the amorphous SiO2/HfO2 interface with 3.6×10¹⁴ cations per cm² (50% Li, 50% Sc) added as an oxide layer was studied in ML-r²SCAN (remark: a learned potential made the glass; this method failed a lab check; the HfO2 is largely crystalline), where its threshold shift equals -0.590 V. the CdS1−xSex (x = 0.1875)/In0.6875Ga0.3125As0.25P0.75 heterojunction grown on GaAs(001) was studied in ML-HSE06 + SOC (remark: this method failed a lab check), where its hole barrier from the first layer into the second equals -0.91 eV. Within an ML model of a dielectric-dependent hybrid + SOC, the PbTixGe1−xO3 (x = 0.25)/NaNbO3 heterojunction grown on SrTiO3(001) (remark: this method failed a lab check) is found to have an electron barrier from the first layer into the second of -0.22 eV. A dilute N solute in Pd (Fm-3m) was studied in ML-r²SCAN, where its heat of solution from its element equals 1.65 eV. Within ML-r²SCAN with HSE06's shift, Se0.4As0.31Ge0.16S0.13 glass (remark: a learned potential made the glass; this method failed a lab check) is found to have an estimated Tauc gap of 1.57 eV. Rb3AgTeS9 (Cmce) was studied in ML-r²SCAN+rVV10, where its mean electron effective mass equals 1.80 m_e. Within ML-r²SCAN, Li2Si3O7 (Cmc21, orthorhombic) is found to have an estimated band gap of 6.04 eV. Within ML-r²SCAN, Y4Ge3BiMo8Se18 (P4mm) is found to have a phonon-limited resistivity at 300 K of 131 μΩ cm.